Machine-learning estimates, not calculations

We ran ML-estimated r²SCAN+rVV10 on the tetragonal FePd(001)/cubic Ir(111) interface and found that its work of separation is 5.54 J m⁻².
We ran ML-estimated r²SCAN+rVV10 on P-4m2 AlInAs2(100) [zincblende (110)] on Fm-3m GeTe(111) and found that its work of separation is 0.55 J m⁻².
We ran ML-estimated r²SCAN+rVV10 on the hexagonal Ti2AlN(0001)/orthorhombic YSi(001) interface and found that its work of separation is 3 J m⁻².
We ran ML-estimated r²SCAN+rVV10 on the tetragonal CuAl2(211)/cubic Ni(100) interface and found that its work of separation is 4.59 J m⁻².
We ran ML-estimated r²SCAN+rVV10 on the hexagonal NiAs(10-10)/cubic KI(100) interface (remark: this method failed a lab check: work of separation) and found that its work of separation is 0.26 J m⁻².
When P42/mnm MoO2(100) on I-42d AgGaS2(110) is calculated with ML-estimated r²SCAN+rVV10 (remark: this method failed a lab check: work of separation), the work of separation is 0.92 J m⁻².
When the orthorhombic Nb3B4(001)/cubic KH(110) interface is calculated with ML-estimated r²SCAN+rVV10 (remark: this method failed a lab check: work of separation), the work of separation is 1.21 J m⁻².
When the trigonal CaI2(0001)/cubic CaF2(111) interface is calculated with ML-estimated r²SCAN+rVV10, the work of separation is 0.19 J m⁻².